Machine-learning estimates, not calculations

When the Te_O-V_Al pair in alpha-Al2O3 [R-3c] is calculated with ML-estimated HSE06, the complex binding energy for total charge +5 is 6.51 eV.
When the Hf_Sn-Si_Sn complex in rutile SnO2 is calculated with surrogate HSE06, the neutral binding energy is 0.16 eV.